Estimated by a model fitted to DFT

RbCl (100)/TeO$_{2}$ (100) / estimated r²SCAN+rVV10 / work of separation: 0.35 J/m²
P-3m1 CaMg2As2(0001) on Pnma LaBO3(101) / estimated r²SCAN+rVV10 / work of separation: 0.84 J/m²
LaSn$_{3}$ (100)/ZrIr$_{3}$ (100) / estimated r²SCAN+rVV10 / work of separation: 3.89 J/m²
BaMgF$_{4}$ (010)/Bi$_{2}$Al$_{4}$O$_{9}$ (100) / estimated r²SCAN+rVV10 / work of separation: 0.77 J/m²
P6/mmm LaCu2(10-11) on P4/mmm FePt(001) / estimated r²SCAN+rVV10 / work of separation: 3.56 J/m²
LuMg (100)/RuB$_{2}$ (001) / estimated r²SCAN+rVV10 / work of separation: 3.86 J/m²
Rh (111)/Ti$_{2}$Se (010) / estimated r²SCAN+rVV10 / work of separation: 4.34 J/m²
Zn (0001)/CaZn$_{2}$P$_{2}$ (0001) / estimated r²SCAN+rVV10 (remark: this method failed a lab check: work of separation) / work of separation: 0.91 J/m²
Im-3m V(110) on Pnma Ni2Ge(001) / estimated r²SCAN+rVV10 / work of separation: 4.92 J/m²
Fm-3m NbC(100) on P42/mnm MgSb2O6(100) / estimated r²SCAN+rVV10 (remark: this method failed a lab check: work of separation) / work of separation: 1.92 J/m²
NdZn (111)/Pt$_{3}$Te$_{4}$ (0001) / estimated r²SCAN+rVV10 / work of separation: 2.06 J/m²
P63mc InN(10-10) on Pnma Mg2SiO4(100) / estimated r²SCAN+rVV10 / work of separation: 1.63 J/m²
NiAl (111)/TaN (10$\bar{1}$1) [P$\bar{6}$m2] / estimated r²SCAN+rVV10 / work of separation: 4.02 J/m²
Nb$_{3}$Pt (110)/ZnGeN$_{2}$ (010) / estimated r²SCAN+rVV10 (remark: this method failed a lab check: work of separation) / work of separation: 3.38 J/m²
AlB2-type YSi$_{2}$ (10$\bar{1}$0)/Hf (10$\bar{1}$0) / estimated r²SCAN+rVV10 / work of separation: 3.33 J/m²
Ti (0001) coating on MoN (10$\bar{1}$0) (δ-MoN type) / estimated r²SCAN+rVV10 (remark: this method has passed no lab check, and failed one on pairs that react) / work of separation: 4.96 J/m²